Estimates from a network trained on simulations for possibly hypothetical materials (not first-principles results).

[ML-r2SCAN with HSE06 band edges] NiGe on AlN(000-1) (remark: this method failed a lab check): electron barrier = 2.68 eV
[ML-r2SCAN with HSE06 band edges] VSi2 contact on 4H-SiC(000-1) (remark: this method failed a lab check): electron barrier = 1.56 eV
[ML-r2SCAN with HSE06 band edges] Nb3In contact on Si(110) (remark: this method failed a lab check): electron barrier = 0.34 eV
[ML-r2SCAN with HSE06 band edges] Sc5Si3 on CdS(0001) (remark: this method failed a lab check): electron barrier = -0.39 eV
[ML-r2SCAN with HSE06 band edges] YRh2 contact on SiGe(110) (remark: this method failed a lab check): electron barrier = 0.65 eV
[ML-r2SCAN with HSE06 band edges] TaNi2 contact on Si(001), with P segregated at the interface (remark: this method failed a lab check): electron barrier = 0.47 eV
[ML-r2SCAN with HSE06 band edges] NbRh contact on 4H-SiC(000-1) (remark: this method failed a lab check): electron barrier = 1.19 eV
[ML-r2SCAN with HSE06 band edges] ScPt3 contact on AlGaSb2(110) (remark: this method failed a lab check): electron barrier = 0.48 eV